Machine-learning estimates, not calculations

Crystal & Symmetry & System & Theory & Remark & Result \\
\hline
2H-MoS2 & - & O-In pair (O(i)–In(Mo)) & surrogate HSE & - & Eb (> 0 is attractive) for In(Mo)^{-1} + O(i)^{0} + h⁺ -> (In(Mo)-O(i))^{0} 0.04 eV \\
InGaZnO4 & P2/m & S on O's site next to a vacancy of O, an ordered alloy & ML-HSE & shallow levels aren't counted & (+2/+4) transition level above the valence band 0.63 eV \\
ZrSiO4 & I41/amd & Al on Zr's site next to Ga on Zr's site & estimated HSE & - & Eb (> 0 is attractive) for Al(Zr)^{0} + Ga(Zr)^{0} -> (Al(Zr)-Ga(Zr))^{0} 0.9 eV \\
A-type La2O3 & - & vacancy-As pair (Vac(La)–As(La)) & estimated HSE & shallow levels aren't counted & (-3/-1) transition level above the valence band 2.96 eV \\